Source of all values: a machine-learned model estimating the named method's output, not calculations or measurements. Some random noise has been added.

According to ML-HSE06, the binding energy for a complex of substitutional Mn on the Ce site and the Au_Ce substitutional defect at nearest-neighbour separation in CeO2 (Fm-3m) (remark: all defects neutral) equals 0.9 eV.
As for the 1NN complex of the Sb-on-As substitution with one H atom in an interstitial position in In0.5Ga0.5As, with In and Ga in alternate (001) planes (the real alloy is mostly random), the binding energy (neutral pair relative to its separate neutral parts, positive if bound) with ML-HSE06 comes out at 0.57 eV.
Density functional theory with ML-HSE06 puts the interstitial binding energy (relative to the existing neutral cluster and a distant neutral interstitial, positive if bound) for interstitial Nb bound to a cluster of three As substituted next to a vacancy in silicon at about 1.9 eV.
We consider the defect in Si (Fd-3m) made by adding an extra Cr atom between lattice sites to the vacancy-centred TeV cluster (remark: all defects neutral), for which the ML-HSE06 interstitial-to-cluster binding energy is about 2.68 eV.
Here the interfacial work of separation (both surfaces relaxed, impurity retained by the one that binds it more strongly) for Cr(110) on tetragonal zirconia-type HfO2(101) with H at 5.4 atoms per nm² where the two meet (remark: this method failed a lab check: a work of adhesion's change between two substrates) is given by ML-r2SCAN+rVV10 as about 1.5 J/m².
The ML-r2SCAN+rVV10 relaxed work of separation for CaMoO4(112) (scheelite structure) coated with Pb(111), with F at 1.07 monolayer coverage at the boundary (remark: this method failed a lab check: a work of adhesion's change between two substrates) is 0.9 J/m².
Applied to a complex of a single S atom replacing Ge and one Sc atom in an interstitial position at nearest-neighbour separation in SiGe, ordered as zinc blende (the real alloy is random) (remark: all defects neutral), ML-HSE06 gives the binding energy as 1.99 eV.
For a single Mg atom replacing Ge at the boundary between Ge(111) and a film of ScIr2 (remark: an idealized interface), we find the ML-r2SCAN segregation energy to be -1.3 eV.
ML-HSE06 puts the binding energy (neutral pair relative to its separate neutral parts, positive if bound) for one Mn atom in place of a host Zn atom next to Na on the Zn sublattice in ZnS at 3.27 eV.
For the Au(111)/K-ended cubic perovskite-type KMgF3(001) stack with an amount of Si equivalent to 0.92 ML between the layers (remark: this method failed a lab check: a work of adhesion's change between two substrates), the ML-r2SCAN+rVV10 relaxed separation work is about 0.34 J/m².
